## MoNi2Rh (space group Pnma, no. 62), paired Rh-on-Mo and Mo-on-Rh antisites, charge: 0
ML-r2SCAN meta-GGA results
energy cost of swapping two nearby atoms: 0.83 eV

## Fd-3m YIr2(110) on Fm-3m HgF2(110)
ML-r2SCAN+rVV10 results
remark: this method failed a lab check
work of separation: 3.96 J m⁻²

## AcOCl (actinium oxychloride) (space group R-3m, no. 166)
ML-r2SCAN+rVV10 results
hole mass: 2.88 m₀

## Sr4P2O (space group I4/mmm), O vacancy
ML-r2SCAN+rVV10 with HSE06 band edges results
remark: further charges may be stable
ε(+/0) − Ev: 1.61 eV

## NaTb16P15 (space group Im-3m, no. 229), (100) slab
ML-DFT (PBEsol) results
specific surface energy: 0.80 J m⁻²

## Cs4Ca6VSi3Te16 (space group Pnma, no. 62)
ML-r2SCAN and r2SCAN+rVV10 results
static dielectric constant: 10.6

## Pt2PuO6 (space group Pnnm, no. 58)
ML-r2SCAN, quasi-harmonic to first order results
mean linear thermal expansion coefficient at 300 K from r2SCAN: 4.0 ppm/°C

## RbFe5O4 (space group P-3m1)
ML-r2SCAN+rVV10 results
estimated energy band gap: 0.00 eV

## Ca3Hf3Sc2C3O3 (space group I4/mmm), neutral O vacancy, O-rich
ML-r2SCAN meta-GGA results
E_form: 6.82 eV

## Al0.9Zr0.1O1.55/GaN
ML-r2SCAN with hybrid band edges results
remark: a learned potential made the glass; this method failed a lab check
conduction band offset of Al0.9Zr0.1O1.55 with respect to GaN: 2.57 eV

## amorphous Ge11Se89
ML-r2SCAN+rVV10 results
remark: a learned potential made the glass
energy of formation: 0.00 eV per atom

## amorphous SiO2/HfO2 with an oxide layer of Gd
ML-r2SCAN meta-GGA results
remark: a learned potential made the glass; this method failed a lab check; the HfO2 is largely crystalline
ΔVt: -0.446 V